Estimated by a model fitted to DFT

monoclinic InGaZnO4 (P2/m), nitrogen–selenium defect pair (N_{i}–Se_{O}), an ordered alloy by ML-HSE06 hybrid DFT (remark: shallow levels aren't counted) -> (3+/2+) level relative to the valence band maximum 0.93 eV
rhombohedral YOF, yttrium-vacancy-assisted migration of yttrium-site calcium, q = -4 by ML-predicted r2SCAN meta-GGA -> migration barrier 2.89 eV
diamond cubic Si (Fd-3m), manganese–bismuth defect pair (Mn_{i}–Bi_{Si}) by estimated HSE06 hybrid DFT -> binding energy ((Bi_{Si}-Mn_{i})[1+] from Bi_{Si}[1+] + Mn_{i}[0], positive = bound) 0.17 eV
zinc blende SiGe, antimony–iodine defect pair (Sb_{Ge}–I_{Ge}), an ordered alloy by ML-HSE06 hybrid DFT (remark: shallow levels aren't counted) -> (2+/1+) level relative to the valence band maximum 0.82 eV